Machine-learning estimates, not calculations

[surrogate HSE06] baddeleyite-type hafnium oxide, substitutional Si on the Hf site next to interstitial Cr (Si_{Hf}–Cr_{i}) (remark: shallow levels aren't counted): transition level ε(2+/+) measured from the VBM = 2.95 eV